Task: estimate the ML-HSE06 result for Be8Zn3Hg8Te4Se13 (space group Cc, monoclinic).
Answer: electronic dielectric constant 7.9